Estimates for ideal, clean interfaces

{"formula": "cubic InAs (110) with a cubic Pd (110) overlayer", "xc": "ML-predicted r2SCAN+rVV10", "remark": "this method failed a lab check: work of separation", "work of separation per unit area [J/m²]": 2.63}